compound	space group	case	theory	remark	result
Cd2CaSrF8	I-4m2	-	ML-DFT-r2SCAN	-	average electron effective mass 0.54 m0
a-Sn0.6Ge0.4O2/4H-SiC	-	-	ML-r2SCAN with hybrid band edges	a learned potential made the glass; this method failed a lab check	conduction band offset (insulator relative to the semiconductor) -1.57 eV
ordered Te3.5S0.5Mo	R3m	-	ML-DFT-HSE06	-	predicted bandgap energy 0.94 eV
V2Sb5Co6	R-3m	neutral antimony vacancy, Sb-rich growth conditions	ML-DFT-r2SCAN	-	defect formation energy 2.44 eV